Approximate values from a learned model for known or invented materials

Calculations on TlCaVO4 (Pnma) with ML-HSE06 yield an electronic contribution to the dielectric constant of 3.93.
Calculations on Cd5(BO3)3Cl (Cm) with ML-HSE06 yield an electronic contribution to the dielectric constant of 3.37.
With ML-PBE0, we obtain for KReO4 (Cmc21) an electronic contribution to the dielectric constant of 2.59.
With ML-r²SCAN, we obtain for Cs2AgTaS4 (Fddd) a high-frequency dielectric constant ε∞ (r2SCAN) of 3.71.
With ML-HSE06, we obtain for RbNa2CuO2 (P1) an electronic contribution to the dielectric constant of 2.98.
With ML-r²SCANh, we obtain for LiZn3Ga2BO8 (P-1) an electronic contribution to the dielectric constant of 3.22.
Calculations on NiTeO4 (Cmcm) with ML-r²SCAN+U and HSE06 yield an electronic contribution to the dielectric constant of 3.78.
Calculations on Li4Fe2Si3O10 (C2/c) with ML-HSE06 yield an electronic contribution to the dielectric constant of 2.84.
Calculations on MoO(As2O7) (C2/m) with ML-r²SCAN and r²SCAN+rVV10 yield an electronic contribution to the dielectric constant of 4.03.
With ML-r²SCAN+U and HSE06, we obtain for Fe2UO6 (P-31m) an electronic contribution to the dielectric constant of 6.07.
With ML-r²SCAN, we obtain for SmHP4O12 (P-1) an electronic contribution to the dielectric constant of 2.58.
Calculations on Sr4Ca13Bi6S3O5 (C2/m) with ML-r²SCAN and r²SCAN+rVV10 yield an electronic contribution to the dielectric constant of 7.51.
With ML-r²SCAN+U and HSE06, we obtain for Zn3Co2O4F2 (I4/mmm) an electronic contribution to the dielectric constant of 3.59.
Calculations on Fe3SmN4 (Pmn21) with ML-r²SCAN yield a high-frequency dielectric constant ε∞ (r2SCAN) of 11.6.
With ML-r²SCAN, we obtain for Nd2ZnHfO6 (P21/c) an electronic contribution to the dielectric constant of 4.51.
Calculations on LaF3 (P63/m) with ML-r²SCAN yield an electronic contribution to the dielectric constant of 2.53.
Calculations on SiSe3 (Cc) with ML-HSE06 yield an electronic contribution to the dielectric constant of 5.54.
Calculations on Rb2PdCl6 (Fm-3m) with ML-HSE06 yield an electronic contribution to the dielectric constant of 3.43.
With ML-r²SCAN, we obtain for CeC7O16 (P1) an electronic contribution to the dielectric constant of 3.17.
With ML-r²SCAN, we obtain for Sr2P7Br (P213) a high-frequency dielectric constant ε∞ (r2SCAN) of 6.08.
Calculations on TmCrO4Cl (C2/m) with ML-HSE06 yield an electronic contribution to the dielectric constant of 3.57.
With ML-r²SCAN, we obtain for Ca2H2Te (I4/mmm) an electronic contribution to the dielectric constant of 5.82.
With ML-HSE06, we obtain for HoAgTi2O6 (Pm) an electronic contribution to the dielectric constant of 5.32.
With ML-r²SCAN, we obtain for Ba2SeSnO6 (P4mm) a high-frequency dielectric constant ε∞ (r2SCAN) of 4.40.
With ML-r²SCAN, we obtain for Zn16SnGe8Si7N32 (P1) a high-frequency dielectric constant ε∞ (r2SCAN) of 5.20.
Calculations on As2Se2Te (R-3m) with ML-HSE06+D3 yield an electronic contribution to the dielectric constant of 30.5.
With ML-r²SCAN, we obtain for HgV2O6 (Cmce) a high-frequency dielectric constant ε∞ (r2SCAN) of 4.58.
With ML-r²SCAN, we obtain for AuRhS2 (P2/c) an electronic contribution to the dielectric constant of 15.3.
Calculations on HoTa7O19 (P-6c2) with ML-HSE06 yield an electronic contribution to the dielectric constant of 4.64.
With ML-r²SCAN and r²SCAN+rVV10, we obtain for CsI (Amm2) an electronic contribution to the dielectric constant of 2.89.
With ML-HSE06, we obtain for SnH2P2O7 (C2/c) an electronic contribution to the dielectric constant of 2.79.
With ML-HSE06, we obtain for CuMn(GeO4)2 (P21/c) an electronic contribution to the dielectric constant of 6.21.